Approximate values from a learned model (not calculations):

Within ML-r2SCAN+U, h-MnScO3 (remark: without LO-TO splitting) is found to have a highest zone-center phonon of 739 cm⁻¹.

the InxGa1−xAs (x = 0.4375)/ZnS1−xTex (x = 0.4375) interface, pseudomorphic on Zn0.6875Cd0.3125S(110) was studied in ML-HSE06 + spin-orbit coupling (remark: this method failed a lab check), where its electron barrier from the first layer into the second equals 0.68 eV.